Within ML-r2SCAN with hybrid band edges, a film of amorphous B0.8Si0.2O1.6 on InAs (remark: a learned potential made the glass; this method failed a lab check) is found to have a conduction-band offset ΔEc (B0.8Si0.2O1.6 relative to InAs) of 5.11 eV. Al2BeO4 (P4122) was studied in ML-r2SCAN, quasi-harmonic to first order, where its direction-averaged linear expansion coefficient αL(300 K) computed with the r2SCAN functional equals 5.2 ppm/°C. Within ML-r2SCAN, the (10-17) surface of AlNb2N3 (R-3m) is found to have an energy of adsorption of CO (r²SCAN meta-GGA) of -1.99 eV. InTl on amorphous HfO2 was studied in ML-r2SCAN (remark: a learned potential made the glass; this method failed a lab check), where its gate electrode EWF equals 3.88 eV. C24H19NO5Ge (P1) was studied in ML-r2SCAN+rVV10, where its rigidity modulus equals 5.1 GPa. Within ML-r2SCAN+rVV10 with HSE06 band edges, Cu2O(110)/SrTiO3(100) is found to have a valence-band offset (Cu2O minus SrTiO3) of 1.96 eV. BiIn3Th3ErCs3Cl24 (P-31c) was studied in ML-r2SCAN+rVV10, where its hole effective mass mh* equals 8.5 m₀. NiBa2 (C2/m) was studied in ML-r2SCAN, where its E_form equals 0.03 eV/atom. Within ML-r2SCAN, the (110) face of NdBaBO4 (I4mm) (remark: 4f levels left out) is found to have an E_vac − E_VBM of 5.10 eV. ZrHg3Se2Cl6 (P21/c) was studied in ML-r2SCAN+rVV10, where its me* equals 1.17 m₀. the junction between In0.0625Ga0.9375As0.875P0.125 and Cd0.5Zn0.5S (substrate: GaAs(001)) was studied in ML-HSE06 + SOC (remark: this method failed a lab check), where its valence-band offset (In0.0625Ga0.9375As0.875P0.125 minus Zn0.5Cd0.5S) equals 1.44 eV. SiO2/HfO2 (amorphous, oxide dipole layer with Pb/Sr = 75/25) was studied in ML-r2SCAN (remark: a learned potential made the glass; this method failed a lab check; the HfO2 is largely crystalline), where its threshold voltage shift equals -1.012 V. Within ML-r2SCAN+U and HSE06, BiGa3Al4O12 (R32) is found to have an optical permittivity ε_opt of 3.88. Zn2MgPo3 (Cc) was studied in ML-HSE06+D3, where its estimated E_gap equals 1.15 eV. melt-quenched amorphous La–Si–O–N (24 at.% La, 14.7 at.% Si, 53.4 at.% O and 8 at.% N) was studied in ML-HSE06 (remark: a learned potential made the glass), where its estimated gap with tail states equals 4.55 eV. Pb2P2O7 (P-1) was studied in ML-PBEsol+U (remark: without LO-TO splitting), where its highest Γ-point phonon frequency equals 1129 cm-1. Within ML-r2SCAN, YSm2LiTe5 (Pbam) (remark: without LO-TO splitting) is found to have a highest Γ-point phonon frequency of 281 cm-1. Within ML-r2SCAN+rVV10, ordered FeTe0.5S1.5 (R3) is found to have a rigidity modulus of 93 GPa. AlFe6B4Au (P-62m) was studied in ML-r2SCAN, where its bulk modulus B equals 195 GPa. melt-quenched amorphous AlSbTeSe (atomic ratio Al:Sb:Te:Se = 12:12:72:4) was studied in ML-r2SCAN+D3 (remark: a learned potential made the glass), where its formation energy equals -0.08 eV/atom. Ti2Sn3 (P63/mmc) was studied in ML-r2SCAN, where its Drude plasma energy ħΩ_p equals 2.72 eV. The (311) surface of LiNi4S8 (F-43m) was studied in ML-r2SCAN, where its specific surface energy equals 0.48 J m⁻². Within ML-r2SCAN, Al9Au13 (C2/m) is found to have a Drude plasma energy ħΩ_p of 4.84 eV. C incorporated on the Bi sublattice in BiMgSrF (P4/nmm) was studied in ML-r2SCAN+rVV10 with HSE06 band edges (remark: further charges may be stable), where its E(0/-1) - E_VBM equals 0.57 eV. Within an ML model of the study of adsorption in HSE06+D4 (starting from r2SCAN's structures), the (203) face of Ga2Hf2Sc (P4/mbm) is found to have a ΔE_C* (HSE06+D4) of 0.53 eV. Within ML-r2SCAN+rVV10, melt-quenched amorphous GeSiTe (atomic ratio Ge:Si:Te = 14:25:61) (remark: a learned potential made the glass) is found to have a density ρ of 4.60 g/cm^3. monolayer BiOBr on CoSi2(110) was studied in ML-r2SCAN+rVV10 with HSE06 band edges (remark: this method failed a lab check), where its Ec − EF at the interface equals -0.16 eV. Within ML-r2SCAN with HSE06 band edges, Mg incorporated on the Y sublattice in Y2SrO4 (Fd-3m) (remark: further charges may be stable) is found to have an E(0/-1) - E_VBM of 1.19 eV. Within ML-r2SCAN, a-CuFeB (atomic ratio Cu:Fe:B = 65:20:15) (remark: a learned potential made the glass; the modulus is about 15% above a fully relaxed glass's) is found to have a modulus of elasticity in tension of 107 GPa. monoclinic HfO2(11-1)/CdZnTe2(100) [zincblende (110)] was studied in ML-r2SCAN+rVV10 with HSE06 band edges, where its valence-band offset (HfO2 minus CdZnTe2) equals -2.88 eV. non-crystalline 42.2MgO–32.2SiO2–11.1B2O3–14.4GeO2 (mol%) was studied in ML-r2SCAN (remark: a learned potential made the glass), where its static dielectric constant ε0 equals 6.62. melt-quenched amorphous Hf21.1Al10.9Si3.2O64.9 was studied in ML-r2SCAN (remark: a learned potential made the glass), where its static dielectric constant ε0 equals 14.3.